{"formula": "Sc7Sn3", "sg": "Immm", "case": "neutral Sn vacancy, Sn-rich", "xc": "ML-r²SCAN", "energy of formation [eV]": 3.58}
{"formula": "N18H12O14In2", "sg": "P6_3/mmc", "xc": "ML-r2SCAN+rVV10", "formation enthalpy [eV per atom]": -0.38}
{"formula": "largely disordered FeSr electrode on amorphous ZrO2", "xc": "ML-r²SCAN", "remark": "a learned potential made the glass", "ideal work of separation with unrelaxed surfaces [J m-2]": 3.38}
{"formula": "ordered Ta0.25Nb1.75O5", "sg": "Immm", "xc": "ML-HSE06", "clamped-ion dielectric permittivity ε(∞)": 5.10}
{"formula": "K3Li3LaAs3", "sg": "C2/c", "xc": "ML-r²SCAN", "ε_elec from r2SCAN": 6.82}
{"formula": "amorphous Sb73Ti22Al5 oxide", "xc": "ML-r2SCAN+rVV10", "remark": "a learned potential made the glass", "ΔE_f [eV per atom]": -1.89}
{"formula": "TiNi4Al3", "sg": "R-3m", "xc": "ML-r²SCAN", "bulk modulus B_0 [GPa]": 176}
{"formula": "MoCoTi glass (atomic ratio Mo:Co:Ti = 41:37:22)", "xc": "ML-r²SCAN", "remark": "a learned potential made the glass; the modulus is about 15% above a fully relaxed glass's", "Young's modulus [GPa]": 144}
{"formula": "SiO2(101) (α-cristobalite type) covered by Ru(0001)", "xc": "ML-r2SCAN+rVV10 with HSE06 band edges", "Schottky barrier Φ_n [eV]": 3.66}
{"formula": "YMg9Sc2N9 (010)", "sg": "P-1", "xc": "ML-r²SCAN", "ionization potential [eV]": 3.48}
{"formula": "Bi(0001)–1L-Bi2Te3 interface", "xc": "ML-r2SCAN+rVV10 with HSE06 band edges", "remark": "this method failed a lab check", "Schottky barrier Φ_n [eV]": -0.73}
{"formula": "Bi3Se4(0001) on top of MnF2(100)", "xc": "ML-r2SCAN+rVV10", "remark": "this method failed a lab check", "W_sep [J m-2]": 0.25}
{"formula": "In2P2S6 (011)", "sg": "P-1", "xc": "ML-r2SCAN+rVV10", "surface energy [J m-2]": 0.19}
{"formula": "Ba4P2S", "sg": "Fd-3m", "case": "P_Ba, in the growth that favours it most", "xc": "ML-r2SCAN+rVV10 with HSE06 band edges", "remark": "further charges may be stable", "defect formation enthalpy with the Fermi energy at midgap [eV]": 2.41}
{"formula": "fluorite-structured CdF2(111) covered by CuPd(110)", "xc": "ML-r2SCAN+rVV10", "remark": "this method failed a lab check", "W_sep [J m-2]": 0.84}
{"formula": "Fm-3m Au(100) on P-4m2 InGaP2(100) [zincblende (110)]", "xc": "ML-r2SCAN+rVV10 with HSE06 band edges", "remark": "this method failed a lab check", "Schottky barrier Φ_n [eV]": 0.98}